ML estimates for materials that may not exist (not simulated directly):

When rhombohedral B₂CsH₈K (#166) is calculated with ML-r²SCAN, the me* is 0.70 mₑ.